KNaVO₂F (P-1) by ML-HSE -> estimated band gap 2.94 eV
In₀.₇₅Ga₀.₂₅As₀.₇₅Sb₀.₂₅/InSb₀.₁₂₅As₀.₈₇₅ heterostructure, pseudomorphic on In₀.₀₆₂₅Al₀.₉₃₇₅As(001) by ML-HSE06 + spin-orbit coupling (remark: this method failed a lab check) -> electron barrier from the first layer into the second -0.14 eV
YSe on InGaAs2(001) by ML-r²SCAN -> interface energy -0.16 J/m²
Gd₃SiH₂N₃O (Iba2) by ML-r2SCAN+U and HSE06 -> electronic permittivity 5.53
mercury in nickel at 700 K by ML-r²SCAN -> free energy of segregation to grain boundaries -0.79 eV
Pm-3m KMgF3(110) on Pn-3m Cu2O(110) by ML-r2SCAN+rVV10 (remark: this method failed a lab check) -> work of separation 0.83 J/m²
amorphous hafnium silicate with a crystalline Mo₃ScN₄ overlayer by ML-r²SCAN (remark: a learned potential made the glass) -> unrelaxed work of separation 1.28 J/m²
KAg2TaS4 (Ama2) by ML-r²SCAN -> mean electron mass 2.12 electron masses
Cd₂SiS₄ (Pnma) by ML-r²SCAN (remark: without LO-TO splitting) -> top optical phonon 558 cm⁻¹
AgGeSbO₅ (C2/c), vacancy on the Ag sublattice (VAg), optimal growth conditions for forming the defect by ML-r2SCAN with HSE06 band edges (remark: further charges may be stable) -> formation energy with Fermi level in mid gap 0.79 eV
In2FeF5 (C2/c) by ML-HSE -> electronic permittivity 3.90
amorphous Al64Ba36 oxide by ML-r2SCAN with HSE06's shift (remark: a learned potential made the glass; this method failed a lab check) -> estimated Tauc gap 5.22 eV
a-Te₀.₅₅Si₀.₃₉Ge₀.₀₆ by ML-r2SCAN with HSE06's shift (remark: a learned potential made the glass; this method failed a lab check) -> estimated Tauc gap 1.10 eV
AlSb₀.₇₅P₀.₂₅/gallium antimonide heterostructure, pseudomorphic on InP(001) by ML-HSE06 + spin-orbit coupling (remark: this method failed a lab check) -> hole barrier from the first layer into the second -0.72 eV
palladium(110)–monolayer antimony telluride interface by ML-r2SCAN+rVV10 with HSE06 band edges (remark: this method failed a lab check) -> electron barrier 0.07 eV
PdCrSbO₆ (P4₂nm), (100) surface plane, from the bulk band edges by ML-r2SCAN+U -> ionization potential 7.43 eV